Output of a DFT surrogate for real and hypothetical materials.

ML-r2SCAN run on FrNaCdS2 (I-4m2, no. 119), neutral sulfur vacancy (V(S)) finished: change of the net moment by a vacancy = 0.00 μB
ML-r²SCAN+rVV10 run on RhAu3Sb2 (P1, no. 1), neutral rhodium vacancy (V(Rh)) finished: change of the net moment by a vacancy = 0.00 μB